* Sc3Zn3C (space group Fd-3m), (310) surface: ML-DFT-r2SCAN workfunction 3.35 eV
* Ca$_{2}$SbI (space group Fd$\bar{3}$m), temperature: 300: ML-r2SCAN+rVV10 directionally averaged lattice thermal conductivity κ$_{l}$ at 300 K for a monoisotopic composition (Peierls–Boltzmann equation, r2SCAN) 1.20 W/mK